Surrogate-model predictions for materials that may not exist (not simulated directly):

Bi$_3$SiSe$_2$ (Immm) | ML-r²SCAN | ρ × λ (best axis) 12.2 ×10⁻¹⁶ Ω m²
Zr$_2$Ni$_2$Si (C2/c) | ML-r²SCAN | ρ × λ (best axis) 12.0 ×10⁻¹⁶ Ω m²
Dy$_3$Mn$_9$V (R3) | ML-r²SCAN | ρ × λ (best axis) 37.7 ×10⁻¹⁶ Ω m²
TiTa4Hf5 (P4/mmm) | ML-r²SCAN | ρ × λ (best axis) 6.67 ×10⁻¹⁶ Ω m²
AgGa$_2$Sn$_2$ (P4/mbm) | ML-r²SCAN | ρ × λ (best axis) 9.4 ×10⁻¹⁶ Ω m²
La$_2$Cr$_3$AlSn$_4$ (P-4m2) | ML-r²SCAN | ρ × λ (best axis) 27.4 ×10⁻¹⁶ Ω m²
ordered Eu$_3$In$_4$Te$_{2.5}$Se$_{9.5}$ (Immm) | ML-r²SCAN+rVV10 | ρ × λ (best axis) 73 ×10⁻¹⁶ Ω m²
YGa$_3$Zn (I4mm) | ML-r²SCAN | ρ × λ (best axis) 19.0 ×10⁻¹⁶ Ω m²